# Predictions of a model fitted to DFT

## FeS4Si4 [I-42m, #121]
ML-DFT-r2SCAN results
log moment slope with log volume: 1.39